Rough figures, taken from calculations and perturbed at random

compound; case; method; remark; complex binding energy for La_Hf′ + Mg_Hf× ⇌ (La_Hf-Mg_Hf)′ (positive if bound) [eV]
ferroelectric orthorhombic HfO₂; lanthanum–magnesium complex (La_Hf–Mg_Hf); approximate HSE06 hybrid DFT; the host may rearrange around Mg_Hf(0); 1.36